Surrogate-model predictions

crystal & theory & remark & ideal work of separation [J/m2] \\
\hline
SnO$_{2}$(100) (P4$_{2}$/mnm)/Ca$_{3}$BiN(100) (Pm$\bar{3}$m) junction & surrogate r2SCAN+rVV10 & - & 1.71 \\
Pm-3m ScPt3(100) on P6/mmm TiB2(10-12) & surrogate r2SCAN+rVV10 & - & 4.67 \\
HoRh(110) (Pm$\bar{3}$m)/Si$_{3}$Ge(112) (P$\bar{4}$m2) [diamond structure (110)] junction & surrogate r2SCAN+rVV10 & this method failed a lab check: work of separation & 2.95 \\
Y$_{3}$Ge$_{4}$(001) (Cmcm)/Ti(10$\bar{1}$0) (P6$_{3}$/mmc) junction & surrogate r2SCAN+rVV10 & - & 3 \\
Mo$_{2}$C(101) (Pbcn)/Fe$_{3}$Si(111) (Fm$\bar{3}$m) junction & surrogate r2SCAN+rVV10 & - & 4.85 \\
Fm-3m Al(100) on P-3m1 HfTe2(0001) & surrogate r2SCAN+rVV10 & - & 0.41 \\
YGe$_{3}$(010) (Cmcm)/Bi$_{4}$Te$_{3}$(10$\bar{1}$1) (R$\bar{3}$m) junction & surrogate r2SCAN+rVV10 & this method failed a lab check: work of separation & 1.64 \\
ZrTe$_{3}$(10$\bar{1}$) (P2$_{1}$/m)/LaGaO$_{3}$(100) (Pnma) junction & surrogate r2SCAN+rVV10 & this method failed a lab check: work of separation & 0.95 \\
I41/a SrAu2O4(112) on F-43m ScAuSn(110) & surrogate r2SCAN+rVV10 & - & 3.44 \\
NbRh$_{3}$(110) (Pm$\bar{3}$m)/Nb$_{2}$B$_{3}$(010) (Cmcm) junction & surrogate r2SCAN+rVV10 & - & 5.02 \\
Mo$_{3}$Si(100) (Pm$\bar{3}$n)/TaTe$_{2}$(20$\bar{1}$) (C2/m) junction & surrogate r2SCAN+rVV10 & - & 1.7 \\
R-3c Fe2O3(10-11) on R-3c Ga2O3(10-11) & surrogate r2SCAN+rVV10 & - & 2.74 \\
TaNi$_{3}$(010) (Pmmn)/FeSi(100) (P2$_{1}$3) junction & surrogate r2SCAN+rVV10 & this method failed a lab check: work of separation & 5.23 \\
Ir(100) (Fm$\bar{3}$m)/LaRh(111) (Cmcm) junction & surrogate r2SCAN+rVV10 & - & 4.16 \\
Cd(0001) (P6$_{3}$/mmc)/TlInSe$_{2}$(211) (I4/mcm) junction & surrogate r2SCAN+rVV10 & this method failed a lab check: work of separation & 0.58 \\
Au(100) (Fm$\bar{3}$m)/PtCoO$_{2}$(01$\bar{1}$2) (R$\bar{3}$m) junction & surrogate r2SCAN+rVV10 & - & 1.77 \\
MnPt(001) (P4/mmm)/Ti$_{4}$O$_{5}$(001) (I4/m) junction & surrogate r2SCAN+rVV10 & - & 2.3 \\
Ta$_{4}$N$_{5}$(001) (I4/m)/Ti$_{3}$AlC(100) (Pm$\bar{3}$m) junction & surrogate r2SCAN+rVV10 & - & 3.5 \\
Im-3m W(111) on P21/c Ba2Bi2O5(10-1) & surrogate r2SCAN+rVV10 & this method failed a lab check: work of separation & 2.38 \\
F-43m ScPdSb(100) on F-43m CdSe(110) & surrogate r2SCAN+rVV10 & - & 0.9 \\
Ni$_{2}$B(101) (I4/mcm)/TiIr$_{3}$(110) (Pm$\bar{3}$m) junction & surrogate r2SCAN+rVV10 & - & 5.11 \\
YB$_{2}$(10$\bar{1}$1) (P6/mmm)/LaSb(100) (Fm$\bar{3}$m) junction & surrogate r2SCAN+rVV10 & - & 1.37 \\
NdSe$_{2}$(100) (P2$_{1}$/c)/GaAs(110) (F$\bar{4}$3m) junction & surrogate r2SCAN+rVV10 & - & 0.52 \\
MnAs(10$\bar{1}$0) (P6$_{3}$/mmc)/Sb(0001) (R$\bar{3}$m) junction & surrogate r2SCAN+rVV10 & - & 0.59 \\